Neural-network predictions for real and hypothetical materials (not calculations).

compound; space group; system; theory; remark; result
amorphous Ge28As7Se65; -; -; an ML model of a learned potential; -; specific mass 3.99 g cm⁻³
Au2Se4SiSr; I222; -; ML-r2SCAN; -; directionally averaged lattice thermal conductivity κl at room temperature for a monoisotopic composition (Peierls–Boltzmann equation, r2SCAN) 0.78 W/m-K
Ac7Pt5Ga; Cmcm; (001) surface; ML-RPBE; -; H adsorption energy (RPBE) -0.51 eV
As3Ga5S3; Pmm2; S_Ga center; ML-HSE06; further charges may be stable; charge-state transition level (1+/0) referenced to the VBM 0.50 eV